A machine-learned model estimated all of the following values to approximate the stated functional; they are not calculations or measurements. Some random noise has been added.

According to ML-HSE, the association energy (neutral pair from neutral constituents, positive = bound) for Cr on B's site next to interstitial Ru in cubic BAs (F-43m) equals about 2.53 eV.
The ML-HSE result for the association energy (neutral defects, > 0 is attractive) of the Nb interstitial paired with the Ni interstitial in gallium antimonide-I is 1.0 eV.
We consider Si(N)-Y(Ga) in alpha-GaN, for which the ML-HSE complex binding energy (isolated defects minus complex) for neutral defects is 0.0 eV.
Method: ML-HSE; property: complex binding energy (neutral pair from neutral constituents, positive = bound); structure: a substitutional H impurity at the F site complexed with an interstitial Co atom in cubic CaF2; value: 4.5 eV.
The predicted pairing energy (positive if bound) for neutral defects for Ge on Ga's site next to interstitial Cr in zinc-blende GaP (F-43m), using ML-HSE, is about 0.2 eV.
Using ML-HSE, we find that the binding energy of the complex for neutral defects (positive if bound) for the W-Mg pair (Wᵢ–Mg_Al) in aluminum arsenide is about 2.28 eV.
Property: binding energy (positive if they attract) (between neutral defects); system: a N–Hf defect pair (N_i–Hf_B) in hexagonal BN; ML-HSE value: about 3.63 eV.
For the binding energy Eb (> 0 is attractive) for neutral defects for substitutional Li on the Zr site complexed with substitutional Br on the O site in monoclinic ordered Hf0.5Zr0.5O2 (Pc, long-range-ordered alloy), the ML-HSE value is 6.44 eV.
According to ML-HSE, the neutral-pair binding energy (positive when the pair is more stable than its separate neutral parts) for the nearest-neighbour configuration of a single Pt adatom and the Mg_W substitutional defect in WSe2 monolayer equals 1.9 eV.
[ML-HSE] The binding energy of the complex (neutral pair from neutral constituents, positive = bound) for a vanadium interstitial defect neighboring a Cu interstitial defect in magnesia is 2.1 eV.
If ML-HSE is used for a Ni–Br defect pair (Niᵢ–Br_{N}) in alpha-GaN, the resulting binding energy (positive if they attract) (between neutral defects) is 1.0 eV.
For the Hf-C pair (Hf(i)–C(O)) in monoclinic zirconia, ML-HSE gives the binding energy (positive if they attract) (between neutral defects) as 5.18 eV.
